SiO2 (P41212), interstitial Zn atom | an ML model of the study of a defect (r²SCAN, against HSE06's band edges, with one trapped carrier's self-interaction removed) (remark: further charges may be stable) | defect formation energy at mid-gap under the most favorable growth conditions 2.20 eV
ZnSe (P63mc), Br at the Se position | an ML model of the study of a defect (r²SCAN, against HSE06's band edges) (remark: further charges may be stable) | defect formation energy at mid-gap under the most favorable growth conditions 0.16 eV
Ba3Al3TaSi2O14 (P321), interstitial Cu atom | an ML model of the study of a defect (r²SCAN, against HSE06's band edges) (remark: further charges may be stable) | defect formation energy at mid-gap under the most favorable growth conditions 2.23 eV
CuMgZnAlSe4 (I-4), Ag at the Mg position | an ML model of the study of a defect (r²SCAN, against HSE06's band edges) (remark: further charges may be stable) | defect formation energy at mid-gap under the most favorable growth conditions 0.06 eV
Sc3InS6 (R3), S vacancy defect, optimal growth conditions for forming the defect | ML-r²SCAN with HSE06 band edges (remark: further charges may be stable) | defect formation enthalpy with the Fermi energy at midgap 1.29 eV
Ba4MgSi2N6 (Fddd), Mg vacancy defect, optimal growth conditions for forming the defect | ML-r²SCAN with HSE06 band edges (remark: further charges may be stable) | defect formation enthalpy with the Fermi energy at midgap 3.07 eV
Li3LaSb2 (R3), Sb vacancy defect, optimal growth conditions for forming the defect | ML-r²SCAN with HSE06 band edges (remark: further charges may be stable) | defect formation enthalpy with the Fermi energy at midgap 0.97 eV
Li2ZnSnTe4 (I-4), Ni at the Zn position, optimal growth conditions for forming the defect | ML-r²SCAN+rVV10 with HSE06 band edges (remark: further charges may be stable) | defect formation enthalpy with the Fermi energy at midgap 0.70 eV
Bi2Ti2O7 (C2/m), N at the O position, optimal growth conditions for forming the defect | ML-r²SCAN with HSE06 band edges (remark: further charges may be stable) | defect formation enthalpy with the Fermi energy at midgap 2.52 eV
C10H12N2O2 (P21), S on N's site, in the growth that favours it most | ML-r²SCAN with HSE06 band edges (remark: further charges may be stable) | defect formation enthalpy with the Fermi energy at midgap 1.71 eV
Ba2HfTiO6 (P4mm), Al at the Hf position, optimal growth conditions for forming the defect | ML-r²SCAN with HSE06 band edges (remark: further charges may be stable) | defect formation enthalpy with the Fermi energy at midgap 0.64 eV
Sr2ScGaS5 (Cmc21), Ag on Sc's site, in the growth that favours it most | ML-r²SCAN with HSE06 band edges (remark: further charges may be stable) | defect formation enthalpy with the Fermi energy at midgap 0.78 eV
RbK2Ho(NbO4)2 (P-3m1), Rb on the K site, optimal growth conditions for forming the defect | ML-r²SCAN with HSE06 band edges (remark: further charges may be stable) | defect formation enthalpy with the Fermi energy at midgap 0.05 eV
InSe (R3m), N at the Se position, optimal growth conditions for forming the defect | ML-r²SCAN+rVV10 with HSE06 band edges (remark: further charges may be stable) | defect formation enthalpy with the Fermi energy at midgap 2.34 eV
In2GaAg3P6S18 (P-1), F at the S position, optimal growth conditions for forming the defect | ML-r²SCAN+rVV10 with HSE06 band edges (remark: further charges may be stable) | defect formation enthalpy with the Fermi energy at midgap 1.00 eV
SrIn2P2 (P63/mmc), C at the P position, optimal growth conditions for forming the defect | ML-r²SCAN+rVV10 with HSE06 band edges (remark: further charges may be stable) | defect formation enthalpy with the Fermi energy at midgap 1.84 eV
Ir2S3 (Pbcn), Co at the Ir position, optimal growth conditions for forming the defect | ML-r²SCAN with HSE06 band edges (remark: further charges may be stable) | defect formation enthalpy with the Fermi energy at midgap 0.42 eV
Mg2SiO4 (Imma), P at the Si position, optimal growth conditions for forming the defect | ML-r²SCAN with HSE06 band edges (remark: further charges may be stable) | defect formation enthalpy with the Fermi energy at midgap 0.92 eV
Tl2MgSe2 (R-3m), Nb on Tl's site, in the growth that favours it most | ML-r²SCAN with HSE06 band edges (remark: further charges may be stable) | defect formation enthalpy with the Fermi energy at midgap 2.19 eV
KPbB5O9 (P21/c), Ba at the K position, optimal growth conditions for forming the defect | ML-r²SCAN with HSE06 band edges (remark: further charges may be stable) | defect formation enthalpy with the Fermi energy at midgap 0.36 eV
L21 Fe2TiSi, C at the Si position, optimal growth conditions for forming the defect | ML-r²SCAN with HSE06 band edges (remark: further charges may be stable) | defect formation enthalpy with the Fermi energy at midgap 4.88 eV
BaCd(SO3)F2 (P63/m), F vacancy defect, optimal growth conditions for forming the defect | ML-r²SCAN with HSE06 band edges (remark: further charges may be stable) | defect formation enthalpy with the Fermi energy at midgap 0.52 eV
Rb2MnTeO6 (P-31c), Te self-interstitial, optimal growth conditions for forming the defect | ML-r²SCAN with HSE06 band edges (remark: further charges may be stable) | defect formation enthalpy with the Fermi energy at midgap 4.19 eV
Hf7ZrO16 (P-1), Al at the Zr position, optimal growth conditions for forming the defect | ML-r²SCAN with HSE06 band edges (remark: further charges may be stable) | defect formation enthalpy with the Fermi energy at midgap 0.95 eV